Crystal & Space group & Theory & Shear modulus [GPa] \\
\hline
Li12Cu2Ag3Sb6Au & Pmmm & ML-DFT (r2SCAN) & 26.0 \\
orthorhombic PbSbSe2Cl & #62 & ML-r2SCAN+rVV10 & 14.5 \\